| Formula | Method | Potential step due to the interface dipole [eV] |
|---|---|---|
| cubic GaAs (110) on top of SiC (110) [F-43m] | ML-r2SCAN+rVV10 | -0.42 |
| Pnma MoO3(100) on R-3m CuAlO2(11-20) | ML-r2SCAN+rVV10 | 1.97 |
| rhombohedral Ga2O3 (0001) on top of tetragonal SnO2 (100), fit 2 | ML-r2SCAN+rVV10 | -0.07 |
| cubic Mg2Si (110) on top of cubic ZrO2 (111), fit 2 | ML-r2SCAN+rVV10 | 0.35 |